Estimated by a model fitted to DFT

At the ML-estimated r2SCAN meta-GGA level, diffusion of interstitial oxygen in C54 TiSi2 shows a migration barrier of 1.15 eV.
According to surrogate r2SCAN meta-GGA, diffusion of interstitial tellurium in zincblende InP (+1 charge state) has a migration barrier of 1.03 eV.
According to surrogate r2SCAN meta-GGA, diffusion of interstitial silver in diamond-cubic C (neutral) has a migration barrier of 3.64 eV.
At the ML-HSE06 hybrid DFT level, vacancy-mediated yttrium diffusion on the silicon sublattice in 4H-SiC (+3 charge state) shows a migration barrier of 5.01 eV.
According to estimated r2SCAN meta-GGA, diffusion of interstitial gold in ordered zincblende SiGe (neutral) has a migration barrier of 0.45 eV.
At the ML-predicted r2SCAN meta-GGA level, vacancy-mediated bromine diffusion on the oxygen sublattice in wurtzite ZnO (+3 charge state) shows a migration barrier of 1.69 eV.
According to estimated HSE06 hybrid DFT, diffusion of interstitial hafnium in rhombohedral LaAlO3 (+4 charge state) has a migration barrier of 2.71 eV.
According to estimated r2SCAN meta-GGA, diffusion of interstitial chromium in orthorhombic Si2N2O (+3 charge state) has a migration barrier of 0.7 eV.
At the ML-predicted HSE06 hybrid DFT level, diffusion of interstitial carbon in zincblende ZnSe (-2 charge state) shows a migration barrier of 1.26 eV.
At the ML-r2SCAN meta-GGA level, diffusion of interstitial gold in zincblende BN (-1 charge state) shows a migration barrier of 2.8 eV.
According to ML-predicted r2SCAN meta-GGA, vacancy-mediated tin diffusion on the zinc sublattice in zincblende ZnTe (-2 charge state) has a migration barrier of 1.46 eV.
According to ML-estimated r2SCAN meta-GGA, diffusion of interstitial cobalt in zincblende AlAs (+2 charge state) has a migration barrier of 0.66 eV.
According to surrogate r2SCAN meta-GGA, diffusion of interstitial scandium in hexagonal La2O3 (+3 charge state) has a migration barrier of 1.48 eV.
According to ML-estimated r2SCAN meta-GGA, diffusion of interstitial lanthanum in zincblende GaP (+3 charge state) has a migration barrier of 1.49 eV.
According to ML-estimated HSE06 hybrid DFT, diffusion of interstitial nitrogen in monoclinic HfO2 (-3 charge state) has a migration barrier of 2.32 eV.